Estimated by a model fitted to DFT

Calculations on a Co$_2$AlSi$_2$ (0001) (P$\bar{3}$m1)/Li$_3$Sb (100) (Fm$\bar{3}$m) junction with estimated r2SCAN+rVV10 (remark: this method failed a lab check: work of separation) yield an interface separation energy of 1.44 J/m².

Calculations on P42/nmc HfO2(100) on R-3c GaF3(01-12) with estimated r2SCAN+rVV10 yield an interface separation energy of 0.88 J/m².

Calculations on a K$_2$PtS$_2$ (011) (Immm)/Bi$_2$O$_2$Te (101) (I4/mmm) junction with estimated r2SCAN+rVV10 yield an interface separation energy of 0.47 J/m².

With estimated r2SCAN+rVV10, we obtain for a Cu (111) (Fm$\bar{3}$m)/WB (001) (I4$_1$/amd) junction an interface separation energy of 3.96 J/m².

Calculations on Ga(010) on B-ended ReB2(0001) (rhenium diboride structure) with estimated r2SCAN+rVV10 (remark: this method has passed no lab check, and failed one on pairs that react) yield a work of interfacial separation per unit area of 1.67 J/m².

Calculations on an Au (100) (Fm$\bar{3}$m)/Ba$_2$NF (10$\bar{1}$4) (R$\bar{3}$m) junction with estimated r2SCAN+rVV10 (remark: this method failed a lab check: work of separation) yield an interface separation energy of 1.37 J/m².

With estimated r2SCAN+rVV10, we obtain for a MnS (100) (Fm$\bar{3}$m)/Ca$_2$Ta$_2$O$_7$ (100) (Fd$\bar{3}$m) junction an interface separation energy of 0.87 J/m².

With estimated r2SCAN+rVV10, we obtain for F-43m CdTe(110) on I4mm Pb2ZrTiO6(100) [perovskite (110)] an interface separation energy of 0.68 J/m².

With estimated r2SCAN+rVV10, we obtain for a NbN (10$\bar{1}$0) (P$\bar{6}$m2)/YNi$_2$ (110) (Fd$\bar{3}$m) junction an interface separation energy of 3.3 J/m².

With estimated r2SCAN+rVV10, we obtain for a CdTe (110) (F$\bar{4}$3m)/V$_2$O$_5$ (001) (P2$_1$/m) junction an interface separation energy of 0.43 J/m².

With estimated r2SCAN+rVV10, we obtain for the Ce (111)/Mo$_2$C (110) (ζ-Fe2N structure) interface (remark: this method has passed no lab check, and failed one on pairs that react) a work of interfacial separation per unit area of 3.99 J/m².

Calculations on a Nb (110) (Im$\bar{3}$m)/HfMo$_2$ (100) (Fd$\bar{3}$m) junction with estimated r2SCAN+rVV10 yield an interface separation energy of 4.44 J/m².

Calculations on a PtGe$_2$ (010) (Pnnm)/B$_{13}$C$_2$ (0001) (R$\bar{3}$m) junction with estimated r2SCAN+rVV10 yield an interface separation energy of 2.42 J/m².

Calculations on a PtAl (110) (P2$_1$3)/Ag$_2$BaSnS$_4$ (001) (I222) junction with estimated r2SCAN+rVV10 (remark: this method failed a lab check: work of separation) yield an interface separation energy of 1.2 J/m².

Calculations on R-3m PtCoO2(01-12) on P63/mmc Ta2GaC(0001) with estimated r2SCAN+rVV10 yield an interface separation energy of 4.37 J/m².

With estimated r2SCAN+rVV10, we obtain for an Yb$_3$Si$_5$ (10$\bar{1}$1) (P$\bar{6}$2m)/Cd (10$\bar{1}$1) (P6$_3$/mmc) junction an interface separation energy of 1.66 J/m².

With estimated r2SCAN+rVV10, we obtain for a Ba$_3$As$_2$O$_8$ (01$\bar{1}$2) (R$\bar{3}$m)/LaGaO$_3$ (001) (Pnma) junction an interface separation energy of 1.1 J/m².

Calculations on a BaAg$_5$ (10$\bar{1}$0) (P6/mmm)/SrS$_2$ (001) (I4/mcm) junction with estimated r2SCAN+rVV10 (remark: this method failed a lab check: work of separation) yield an interface separation energy of 2.11 J/m².

With estimated r2SCAN+rVV10, we obtain for TiAl(101) on TaSi2(0001) (C40 structure) (remark: this method has passed no lab check, and failed one on pairs that react) a work of interfacial separation per unit area of 4.32 J/m².

Calculations on a Re (10$\bar{1}$1) (P6$_3$/mmc)/AlGaN$_2$ (010) (Pmc2$_1$) [wurtzite (10-10)] junction with estimated r2SCAN+rVV10 (remark: this method failed a lab check: work of separation) yield an interface separation energy of 3.54 J/m².

Calculations on a NbO (100) (Pm$\bar{3}$m)/CaCl$_2$ (010) (Pnnm) junction with estimated r2SCAN+rVV10 (remark: this method failed a lab check: work of separation) yield an interface separation energy of 0.75 J/m².

With estimated r2SCAN+rVV10, we obtain for P42/nmc ZrO2(100) on I4/mmm Ba2HfS4(001) an interface separation energy of 0.61 J/m².

With estimated r2SCAN+rVV10, we obtain for a CuInSe$_2$ (110) (I$\bar{4}$2d)/Rb$_2$Te (110) (Fm$\bar{3}$m) junction an interface separation energy of 0.57 J/m².

With estimated r2SCAN+rVV10, we obtain for a LaPb$_3$ (111) (Pm$\bar{3}$m)/InSe (0001) (P$\bar{6}$m2) junction (remark: this method failed a lab check: work of separation) an interface separation energy of 0.45 J/m².